compound  symmetry  system  functional  result
monoclinic MgFeTi4S8  C2/m  -  ML-r2SCAN meta-GGA  ρ0 × λ 44.7 ×10⁻¹⁶ Ω m²
tetragonal In2Cu2Ge4Mo3N10  P4/mbm  neutral nitrogen vacancy defect (Vac_N)  ML-r2SCAN meta-GGA  total magnetic moment difference (cell with one vacancy minus perfect cell) 0.006 μ_B